Machine-learning estimates, not calculations

CaF2 in Fm-3m, vacancy-mediated Y diffusion on the Ca sublattice, fluorite-type, charge state -1 / estimated DFT (r2SCAN) / migration barrier: 2.34 eV